Machine-learning estimates, not calculations

Ti9Se2(010)/Ga3PO7(11-20) was studied in ML-predicted r2SCAN+rVV10 (remark: this method failed a lab check: work of separation), where its interface separation energy equals 2.7 J/m2.